Sr2Sc2O5 (space group C2/m), Na substituting for Sr (Na_Sr)
functional: ML-r2SCAN, against HSE06's band edges
deepest defect level measured from the nearest band edge: 1.1 eV

BaMg2GeSe3O (space group P1)
functional: ML-r2SCAN+rVV10
estimated band gap volume deformation potential: 1.7 eV

PdCrSbO6 (space group Pm)
functional: ML-r2SCAN+U shifted to the HSE06 gap
optical anisotropy Δn in the long-wavelength limit: 0.19

FeSc2AlO6 (space group P31m)
functional: ML-r2SCAN+U
estimated E_g^dir: 2.6 eV